Values estimated by a neural network for known or invented materials (not simulated directly):

With ML-r2SCAN+rVV10, we obtain for PbSe(100) covered by TaN(10-10) [P-6m2] (remark: this method failed a lab check) a W_sep of 0.6 J m-2. With ML-r2SCAN+rVV10, we obtain for RuAl(110) covered by Zr3AlN(021) (remark: this method failed a lab check) a W_sep of 4.2 J m-2. With ML-r2SCAN+rVV10, we obtain for Pm-3n W(100) on Cmcm NbB(111) (remark: this method failed a lab check) a W_sep of 5.5 J m-2. With ML-r2SCAN+rVV10, we obtain for TiN(100) covered by trigonal Si3N4(10-10) (remark: this method failed a lab check) a W_sep of 2.2 J m-2. Calculations on AlInAs2(100) [zincblende (110)] covered by CsHgF3(110) with ML-r2SCAN+rVV10 (remark: this method failed a lab check) yield a W_sep of 1.9 J m-2. With ML-r2SCAN+rVV10, we obtain for Pt2Si3(0001) covered by SnTe(100) (remark: this method failed a lab check) a W_sep of 1.3 J m-2. Calculations on P-3m1 La2O3(01-11) on R-3m NaYS2(0001) with ML-r2SCAN+rVV10 (remark: this method failed a lab check) yield a W_sep of 0.7 J m-2. Calculations on Nb3Au(110) covered by LaNbO4(010), coincidence cell 2 with ML-r2SCAN+rVV10 (remark: this method failed a lab check) yield a W_sep of 2.2 J m-2. Calculations on P-31m Ta2N(10-10) on Fd-3m Si(100) with ML-r2SCAN+rVV10 (remark: this method failed a lab check) yield a W_sep of 3.3 J m-2. With ML-r2SCAN+rVV10, we obtain for Ru(0001) covered by Li2Se(110) (remark: this method failed a lab check) a W_sep of 1.6 J m-2. With ML-r2SCAN+rVV10, we obtain for MoB2(01-12) covered by rhombohedral Al2O3(0001), coincidence cell 4 (remark: this method failed a lab check) a W_sep of 1.9 J m-2. Calculations on ZnAl2O4(110) covered by PtCoO2(11-20) with ML-r2SCAN+rVV10 (remark: this method failed a lab check) yield a W_sep of 1.8 J m-2.